Task: estimate the ML-r²SCAN result for Cu$_{2}$SSb$_{2}$TeY$_{5}$ (R$\bar{3}$m, No. 166).
Answer: lowest plasma frequency 2.25 eV